Estimated by a model fitted to DFT

According to ML-estimated HSE06, interstitial C next to interstitial O in alpha-Al2O3 (R-3c) has an energy gain upon C_i(+4) + O_i(0) → C_i–O_i(+4) of 0.82 eV. According to ML-predicted HSE06, interstitial Ni in the first coordination shell of one Se atom in place of a host O atom in monoclinic HfO2 has an energy lowering upon pairing, Se_O(0) + Ni_i(-2) → Se_O–Ni_i(-2) of 0.87 eV. According to ML-predicted HSE06, the Cd_Si-Si_C pair in 3C-SiC has a E_B (neutral) of 1.43 eV. At the ML-predicted HSE06 level, Ba on the Ga sublattice immediately neighbouring the As_N substitutional defect in hexagonal GaN shows a binding energy with the Fermi level at the conduction band's bottom of -0.19 eV.